Machine-learning estimates for real and hypothetical materials (not first-principles results):

ML-r²SCAN+rVV10 run on Th3In10PbCl24 [P1] finished: gap slope with pressure = -101 meV/GPa
ML-r²SCAN run on triclinic SrSc2(SeO3)4 [P-1] finished: gap slope with pressure = -6 meV/GPa
ML-r²SCAN+U run on tetragonal Sr2MnO4 [I4/mmm] finished: gap slope with pressure = 32 meV/GPa
ML-r²SCAN+rVV10 run on monoclinic BeAl4S7 [C2] finished: gap slope with pressure = -47 meV/GPa
ML-r²SCAN run on rhombohedral ScAlCr2Se6 [R3] finished: gap slope with pressure = 16 meV/GPa
ML-r²SCAN run on monoclinic sodium tetrafluoroaurate(III) (NaAuF4) [C2/c] finished: gap slope with pressure = -23 meV/GPa
ML-r²SCAN+U run on orthorhombic BaMoOF4 [Pbcm] finished: gap slope with pressure = -11 meV/GPa
ML-r²SCAN+U run on Mn2(SO4)(OH)2 [C2/c] finished: gap slope with pressure = 7 meV/GPa
ML-r²SCAN+rVV10 run on monoclinic Sn4Te3Se3SO [Cm] finished: gap slope with pressure = -23 meV/GPa
ML-r²SCAN run on orthorhombic Ag2VOF5 [Imm2] finished: gap slope with pressure = -54 meV/GPa
ML-r²SCAN run on monoclinic Ca2LaAg5S6 [C2/m] finished: gap slope with pressure = -4 meV/GPa
ML-r²SCAN run on orthorhombic LaGaOSe2 [Pca21] finished: gap slope with pressure = -79 meV/GPa